Formula & Symmetry & Case & Functional & Remark & Result \\
\hline
VNi15Sb4 & P4/mmm & (113) surface & ML-r2SCAN & - & E_ads(Cl) from r2SCAN -2.02 eV \\
K6AlInP4 & P21/c & - & ML-HSE06 & - & electronic contribution to the dielectric constant 5.27 \\
NbCo2Ga on ZnSe(001) & - & - & ML-r2SCAN & - & specific interface energy γi 1.44 J m-2 \\
film of trigonal Sb2Te(0001) on cubic Nb3Ge(100) & - & - & ML-r2SCAN+rVV10 & this method failed a lab check & work of interfacial separation 2.25 J m-2 \\
amorphous S0.46As0.31Te0.14Sb0.09 & - & - & ML-r2SCAN+rVV10 & a learned potential made the glass & elastic modulus 17.0 GPa \\
hexagonal Ru & No. 194 & single cobalt impurity atom & ML-r2SCAN & - & dissolution energy from the elemental solute 0.57 eV \\
tetragonal scandium cobalt indium boride Sc2Co5InB2 & No. 127 & - & ML-r2SCAN & - & plasma energy 2.11 eV \\
InAl4P5 & R3 & - & ML-r2SCAN+rVV10 & - & rigidity modulus 46.3 GPa \\
Al2TeS2 & Cc & - & ML-r2SCAN & - & bulk elastic modulus 34.5 GPa \\
Co0.59Fe0.29B0.12 glass & - & - & ML-r2SCAN & a learned potential made the glass & formation energy relative to the pure elements 0.04 eV/atom \\
amorphous In0.64Al0.18Zn0.18O1.41 & - & - & ML-r2SCAN & a learned potential made the glass & DC dielectric constant 14.4 \\
tetragonal magnesium arsenide MgAs2 & No. 96 & As vacancy defect & ML-r2SCAN with HSE06 band edges & further charges may be stable & acceptor ionization energy (0/-) 1.00 eV \\
tetragonal zirconium niobium oxide ZrNb2O & No. 129 & - & ML-r2SCAN & - & plasma energy 4.20 eV \\
crystalline HfTaC2/HfSiO4, with 7 O/nm² at the interface & - & - & ML-r2SCAN & a learned potential made the glass & unrelaxed Wad 1.50 J m-2 \\
Ge0.3Si0.7O2/GaN insulator-semiconductor interface & - & - & ML-r2SCAN with hybrid band edges & a learned potential made the glass; this method failed a lab check & ΔEc (barrier for electrons) 2.75 eV \\
monoclinic strontium rhodium silicide SrRh2Si2 & No. 14 & (100) surface & ML-r2SCAN & - & work function 3.59 eV \\
orthorhombic intermetallic AlIn2 & No. 28 & (100) surface & ML-r2SCAN & - & E_surf 0.47 J m-2 \\
Zr in Mo at 900 K & - & - & ML-r2SCAN & - & ΔG_seg (bulk → GB) -0.58 eV \\
trigonal rubidium lanthanum cadmium telluride RbLaCd2Te4 & No. 164 & (11-21) surface & ML-r2SCAN+rVV10 & - & E_surf 0.44 J m-2 \\
orthorhombic AgNbS(SeS3)2 & No. 63 & neutral Ag vacancy defect, Ag-rich limit & ML-r2SCAN+rVV10 & - & E_form 0.78 eV \\
amorphous Se0.41Sb0.32Ge0.18Ga0.09 & - & - & ML-r2SCAN+D3 & a learned potential made the glass & predicted electronic band gap ignoring tail states 1.24 eV \\
interface of GaAs with Ga0.0625Al0.9375P (substrate: InP(110)) & - & - & ML-HSE06 + SOC & this method failed a lab check & valence band discontinuity ΔEv (positive if higher in the first layer) 0.77 eV \\
amorphous In0.7Ta0.27Ti0.03O1.78 & - & - & ML-HSE06 & a learned potential made the glass & predicted band gap including tail states 3.87 eV \\
1:2 ordered perovskite Ba3MgNb2O9 & - & H in an interstitial position & ML-r2SCAN with HSE06 band edges & further charges may be stable & (+/0) donor level above the valence band 3.90 eV \\
Ge0.4Hf0.6O2/4H-SiC insulator-semiconductor interface & - & - & ML-r2SCAN with hybrid band edges & a learned potential made the glass; this method failed a lab check & ΔEc (barrier for electrons) 0.72 eV \\
orthorhombic CrAsS3 & No. 62 & - & ML-r2SCAN+rVV10 & without LO-TO splitting & ω_max(Γ) 397 cm^-1 \\
Sr(OH)2 & C2/c & - & ML-r2SCAN & - & bulk elastic modulus 48.0 GPa \\
orthorhombic lanthanum gallium tin germanide LaGaSnGe & No. 47 & - & ML-HSE06 & - & predicted band-gap energy 0.00 eV \\
trigonal copper scandium telluride CuScTe & No. 147 & - & ML-r2SCAN+rVV10 & - & rigidity modulus 29.5 GPa \\
cubic cesium sodium scandium fluoride Cs2NaScF6 & No. 225 & - & ML-r2SCAN+rVV10 & - & formation enthalpy -3.62 eV/atom \\
amorphous Al0.9Y0.1O1.5 on monolayer WSe2 & - & - & ML-r2SCAN with hybrid band edges & a learned potential made the glass; this method failed a lab check & ΔEc (barrier for electrons) 1.49 eV \\
orthorhombic Na3LiNiSn4O12 & No. 29 & - & ML-r2SCAN & - & εs 11.8 \\